Cd3 Cs7 I13 [No. 140] by ML-r2SCAN+SOC -> valence spin splitting 0.00 meV
WSBr4 [P-1] by ML-r2SCAN+SOC -> valence spin splitting 0.00 meV
Hg1 O4 W1 [No. 15] by ML-r2SCAN+SOC -> valence spin splitting 0.00 meV
C$_7$H$_7$NO$_5$S [No. 2] by ML-r2SCAN+SOC -> valence spin splitting 0.00 meV
Al1 As2 Ca1 Ir1 O8 Sn1 [No. 2] by ML-r2SCAN+SOC -> valence spin splitting 0.00 meV
K2 O7 Sr2 Ti2 [No. 164] by ML-r2SCAN+SOC -> valence spin splitting 0.00 meV
B2 Ca1 Si2 Te8 [No. 62] by ML-r2SCAN+SOC -> valence spin splitting 0.00 meV
Cs2 F7 K1 Zn2 [No. 139] by ML-r2SCAN+SOC -> valence spin splitting 0.00 meV
Ca3 O8 V2 [No. 38] by ML-r2SCAN+SOC -> valence spin splitting 0.01 meV
Cl9 Fr3 N2 [No. 164] by ML-r2SCAN+SOC -> valence spin splitting 0.00 meV
Sc2Cr2GeO11 [R-3] by ML-r2SCAN+SOC -> valence spin splitting 0.00 meV
EuAt2 [P-3m1] by ML-r2SCAN+SOC -> valence spin splitting 0.00 meV